Learned estimates of DFT results for materials that may not exist

monoclinic Cs4K3Sc2Cu2S11 (space group #11)
functional: ML-r²SCAN+rVV10
bulk modulus: 25.3 GPa

rhombohedral ZnCd2O3 (10-11) surface (space group #166), from the bulk band edges
functional: ML-DFT-r2SCAN
IP: 5.43 eV

hexagonal Ti5PtSb3 (space group #193)
functional: ML-DFT-r2SCAN
plasma frequency: 2.33 eV

amorphous Al77Ba16B7 oxynitride with 11% N
functional: ML-r²SCAN+rVV10
remark: a learned potential made the glass
formation energy relative to the pure elements: -2.97 eV per atom

trigonal Sc14In10Ag5Rh (space group #156)
functional: ML-DFT-r2SCAN
predicted VBM–CBM gap: 0.00 eV

rhombohedral NaNbN2 (space group #166)
functional: ML-DFT-r2SCAN
optical dielectric constant calculated with r2SCAN: 8.7

RaZrGaF9 (space group Pna21)
functional: ML-DFT-r2SCAN
optical dielectric constant calculated with r2SCAN: 2.34

trigonal TaAg3 (space group #143)
functional: ML-DFT-r2SCAN
predicted VBM–CBM gap: 0.00 eV

a-As33Si5Se62
functional: ML-DFT-HSE06
remark: a learned potential made the glass
predicted energy gap excluding band tails: 2.31 eV

LiCaP (space group F-43m), (111) surface
functional: ML-r²SCAN+rVV10
surface energy: 0.73 J/m2

LaGa0.25Sc0.75O3/KTa0.75Nb0.25O3 on BaSnO3(001)
functional: an ML model of a dielectric-dependent hybrid with spin–orbit coupling
remark: this method failed a lab check
ΔEv (LaGa0.25Sc0.75O3 relative to KTa0.75Nb0.25O3): -0.16 eV

SrSc2Pt3 (space group P4/mmm)
functional: ML-DFT-r2SCAN
formation energy from the elements: -1.15 eV per atom